Estimated by a model fitted to DFT

Crystal, Space group, Case, Theory, Result
monoclinic hafnium dioxide, -, silver-nitrogen pair (Ag(Hf)–N(i)), ML-estimated HSE06, "E_bind (Ag(Hf)[2-] + N(i)[2+] ⇌ (Ag(Hf)-N(i))[0], energy cost of separating the pair) 2.66 eV"
hexagonal La2O3, P-3m1, F on O's site next to Zr on La's site, estimated HSE06, "E_bind (neutral pair from neutral constituents, energy cost of separating the pair) 0.58 eV"
HfZrO4, Pc, "Te on O's site next to W on Zr's site, an ordered alloy", ML-predicted HSE06, "E_bind (neutral pair from neutral constituents, energy cost of separating the pair) 0.82 eV"
alpha-stannous oxide, P4/nmm, copper-hydrogen pair (Cu(i)–H(i)), ML-predicted HSE06, "E_bind (Cu(i)[+] + H(i)[+] ⇌ (Cu(i)-H(i))[2+], energy cost of separating the pair) -0.04 eV"
θ-aluminium oxide, C2/m, yttrium-vacancy pair (Y(Al)–Vac(Al)), surrogate HSE06, "E_bind (neutral pair from neutral constituents, energy cost of separating the pair) 0.56 eV"
4H-SiC, P63mc, Al on C's site next to Mg on Si's site, ML-HSE06, "E_bind (Al(C)[0] + Mg(Si)[2-] ⇌ (Al(C)-Mg(Si))[2-], energy cost of separating the pair) 0.51 eV"
zinc-blende gallium(III) arsenide, F-43m, gallium-magnesium pair (Ga(As)–Mg(Ga)), ML-estimated HSE06, "E_bind (Ga(As)[+] + Mg(Ga)[-] ⇌ (Ga(As)-Mg(Ga))[0], energy cost of separating the pair) 0.71 eV"
monoclinic zirconium oxide, -, tantalum-potassium pair (Ta(Zr)–K(i)), ML-HSE06, "E_bind (Fermi level at the host's own trapped hole's level, energy cost of separating the pair) -0.06 eV"
CuAu-I ordered InGaAs2, P-4m2, "Si on Ga's site next to Ti on Ga's site, an ordered alloy", ML-predicted HSE06, "E_bind (Si(Ga)[+] + Ti(Ga)[+] ⇌ (Si(Ga)-Ti(Ga))[2+], energy cost of separating the pair) -0.28 eV"
w-aluminum nitride, -, phosphorus-iron pair (P(Al)–Fe(i)), ML-estimated HSE06, "E_bind (P(Al)[2+] + Fe(i)[+] ⇌ (P(Al)-Fe(i))[3+], energy cost of separating the pair) -1.05 eV"
beta-gallia, C2/m, carbon-hafnium pair (C(Ga)–Hf(Ga)), ML-HSE06, "E_bind (C(Ga)[+] + Hf(Ga)[+] + 2 e⁻ ⇌ (C(Ga)-Hf(Ga))[0], energy cost of separating the pair) 0.39 eV"
h-boron nitride, P6_3/mmc, aluminum-sulfur pair (Al(B)–S(N)), surrogate HSE06, "E_bind (neutral pair from neutral constituents, energy cost of separating the pair) 1.35 eV"